Estimated by a model fitted to DFT

compound & theory & remark & ideal work of separation [J m-2] \\
\hline
hexagonal WB$_{2}$(10$\bar{1}$2) on a tetragonal TiAlN$_{2}$(110) [rock salt (100)] substrate & surrogate r2SCAN+rVV10 & - & 2.63 \\
tetragonal Hf$_{3}$Si$_{2}$(110) on a cubic TiTc(110) substrate & surrogate r2SCAN+rVV10 & - & 4.74 \\
monoclinic ZrTe$_{3}$(001) on a cubic GaAs(100) substrate & surrogate r2SCAN+rVV10 & this method failed a lab check: work of separation & 0.47 \\
cubic VIr$_{3}$(110) on a TiO$_{2}$(112) (I4$_{1}$/amd) substrate & surrogate r2SCAN+rVV10 & this method failed a lab check: work of separation & 1.87 \\